Q: What does ML-r2SCAN+rVV10 give for a-Al<sub>26.9</sub>Si<sub>9.1</sub>Ta<sub>5.4</sub>O<sub>31.6</sub>N<sub>26.9</sub> (remark: a learned potential made the glass)?
A: The elastic modulus (E) is 178 GPa.

Q: What does ML-r²SCAN give for Ni-Ca-Cu-Ti amorphous alloy (17 at.% Ca, 15 at.% Cu and 10 at.% Ti, balance Ni) (remark: a learned potential made the glass; the modulus is about 15% above a fully relaxed glass's)?
A: The elastic modulus (E) is 76 GPa.